Approximate values: calculated results with some random noise added.

The approximate PBE0 functional places the (5+/3+) charge transition level above the VBM for Ag_Zn-S_O in wurtzite ZnO (remark: Ag_Zn–S_O(+5) can rearrange into a lower defect; Ag_Zn–S_O(+5) has rearranged away from the named sites; the host may rearrange around Ag_Zn–S_O(+5); Ag_Zn–S_O(+5) may not be converged) at 0.7 eV.
For H_i-O_i in corundum (Al2O3) (remark: the host may rearrange around H_i–O_i(-3)), the (-/3-) charge transition level above the VBM expected from approximate HSE06 is about 6.28 eV.
The (+/0) charge transition level above the VBM obtained with approximate HSE06 for Si_Hf-Si_Hf in zircon-type HfSiO4 is about 0.40 eV.
What does approximate HSE06 give for the (+/0) charge transition level above the VBM of Y_Zr-V_O in baddeleyite (ZrO2)? about 3.77 eV.
For reference, the approximate r²SCAN (0/2-) charge transition level above the VBM for Al on Hf's site next to interstitial H in HfO2 (Pca21) is about 3.20 eV.
